Neural-network predictions for known or invented materials (not calculations).

At the ML-r2SCAN shifted to the HSE06 gap level, Ba3 Be1 C1 N4 (Pnma) shows a photovoltaic efficiency limit of a 0.5 μm film from direct optical transitions of 4 %.
At the ML-r2SCAN+rVV10 shifted to the HSE06 gap level, Cs4Rb3NaH8 (R-3m) shows a photovoltaic efficiency limit of a 0.5 μm film from direct optical transitions of 1 %.
According to ML-r2SCAN+U shifted to the HSE06 gap, Ce3 F18 Na3 Pb1 Sr2 (P2<sub>1</sub>/m) has a photovoltaic efficiency limit of a 0.5 μm film from direct optical transitions of 0 %.
At the ML-r2SCAN+U shifted to the HSE06 gap level, Cs3Li2NpCl9 (P-3m1) shows a photovoltaic efficiency limit of a 0.5 μm film from direct optical transitions of 1 %.
At the ML-r2SCAN+rVV10 shifted to the HSE06 gap level, O6 Sr1 Te2 Zn1 (C2/c) shows a photovoltaic efficiency limit of a 0.5 μm film from direct optical transitions of 0 %.
According to ML-r2SCAN+U shifted to the HSE06 gap, Ag2 O22 Zr13 (C2) has a photovoltaic efficiency limit of a 0.5 μm film from direct optical transitions of 24 %.
At the ML-r2SCAN shifted to the HSE06 gap level, Li1 O6 Ru1 Sr3 (R-3c) shows a photovoltaic efficiency limit of a 0.5 μm film from direct optical transitions of 4 %.
According to ML-r2SCAN shifted to the HSE06 gap, Er3 Mg1 O18 Ru4 W1 (P-1) has a photovoltaic efficiency limit of a 0.5 μm film from direct optical transitions of 26 %.
At the ML-r2SCAN shifted to the HSE06 gap level, Ca9 Cd3 O28 P6 Rb2 (P1) shows a photovoltaic efficiency limit of a 0.5 μm film from direct optical transitions of 0 %.
According to ML-r2SCAN+rVV10 shifted to the HSE06 gap, Rb2Na2HfSe4 (C2/m) has a photovoltaic efficiency limit of a 0.5 μm film from direct optical transitions of 16 %.
According to ML-r2SCAN+rVV10 shifted to the HSE06 gap, Gd2 Na3 Rb1 Te5 (Cmcm) has a photovoltaic efficiency limit of a 0.5 μm film from direct optical transitions of 13 %.
According to ML-r2SCAN shifted to the HSE06 gap, As1 O6 Sb1 Sr1 (P312) has a photovoltaic efficiency limit of a 0.5 μm film from direct optical transitions of 0 %.
At the ML-r2SCAN shifted to the HSE06 gap level, Cd1 F4 Sr1 (Cmc2<sub>1</sub>) shows a photovoltaic efficiency limit of a 0.5 μm film from direct optical transitions of 0 %.
According to ML-r2SCAN+rVV10 shifted to the HSE06 gap, C<sub>8</sub>H<sub>12</sub>Br<sub>2</sub>O<sub>4</sub> (P2<sub>1</sub>/c) has a photovoltaic efficiency limit of a 0.5 μm film from direct optical transitions of 0 %.
At the ML-r2SCAN+rVV10 shifted to the HSE06 gap level, C<sub>26</sub>H<sub>30</sub>Cu<sub>2</sub>Sb<sub>4</sub>O<sub>10</sub> (P-1) shows a photovoltaic efficiency limit of a 0.5 μm film from direct optical transitions of 1 %.
According to ML-r2SCAN shifted to the HSE06 gap, Na2ZnGeS4 (I-42m) has a photovoltaic efficiency limit of a 0.5 μm film from direct optical transitions of 0 %.
At the ML-r2SCAN shifted to the HSE06 gap level, CaMgSnO4 (P21/c) shows a photovoltaic efficiency limit of a 0.5 μm film from direct optical transitions of 0 %.
At the ML-r2SCAN shifted to the HSE06 gap level, Cl6 Na4 Sr1 (Cmcm) shows a photovoltaic efficiency limit of a 0.5 μm film from direct optical transitions of 0 %.
According to ML-r2SCAN shifted to the HSE06 gap, Be1 Cr1 Dy3 Se7 (P-6) has a photovoltaic efficiency limit of a 0.5 μm film from direct optical transitions of 27 %.
According to ML-r2SCAN+rVV10 shifted to the HSE06 gap, Ag1 Al1 Te2 (Cmcm) has a photovoltaic efficiency limit of a 0.5 μm film from direct optical transitions of 19 %.
At the ML-r2SCAN+U shifted to the HSE06 gap level, Co2 O6 Pa1 Rb3 (C2/m) shows a photovoltaic efficiency limit of a 0.5 μm film from direct optical transitions of 0 %.
At the ML-r2SCAN+rVV10 shifted to the HSE06 gap level, Cs2CdCl3F (Immm) shows a photovoltaic efficiency limit of a 0.5 μm film from direct optical transitions of 0 %.
According to ML-r2SCAN shifted to the HSE06 gap, Bi1 Na3 O3 (P-1) has a photovoltaic efficiency limit of a 0.5 μm film from direct optical transitions of 0 %.
According to ML-r2SCAN+rVV10 shifted to the HSE06 gap, Br2 H11 N2 O11 Sb1 (P2<sub>1</sub>/m) has a photovoltaic efficiency limit of a 0.5 μm film from direct optical transitions of 0 %.
According to ML-r2SCAN shifted to the HSE06 gap, LiNbTeO6 (R3) has a photovoltaic efficiency limit of a 0.5 μm film from direct optical transitions of 0 %.
At the ML-r2SCAN shifted to the HSE06 gap level, Mg4 O5 V1 (R-3m) shows a photovoltaic efficiency limit of a 0.5 μm film from direct optical transitions of 0 %.
According to ML-r2SCAN+U shifted to the HSE06 gap, VMo3O11F (P1) has a photovoltaic efficiency limit of a 0.5 μm film from direct optical transitions of 2 %.
According to ML-r2SCAN shifted to the HSE06 gap, La2 O9 S2 (P-1) has a photovoltaic efficiency limit of a 0.5 μm film from direct optical transitions of 0 %.
At the ML-r2SCAN+rVV10 shifted to the HSE06 gap level, C15H20BrNO3 (P21) shows a photovoltaic efficiency limit of a 0.5 μm film from direct optical transitions of 0 %.
At the ML-r2SCAN+rVV10 shifted to the HSE06 gap level, Mg2InMo6Se10 (P2) shows a photovoltaic efficiency limit of a 0.5 μm film from direct optical transitions of 22 %.
At the ML-r2SCAN+U shifted to the HSE06 gap level, Mo3 O10 Sn2 (C2/m) shows a photovoltaic efficiency limit of a 0.5 μm film from direct optical transitions of 24 %.
At the ML-r2SCAN+rVV10 shifted to the HSE06 gap level, Hf1 S8 Tl3 Y3 (R-3m) shows a photovoltaic efficiency limit of a 0.5 μm film from direct optical transitions of 6 %.